Rough figures, taken from calculations and perturbed at random

Q: What does approximate HSE06 give for a Lu atom occupying a Hf site paired with a Sn_Hf substitution in monoclinic HfO2 [P21/c]?
A: The thermodynamic charge transition level (+1/0) from the valence band is 0.19 eV.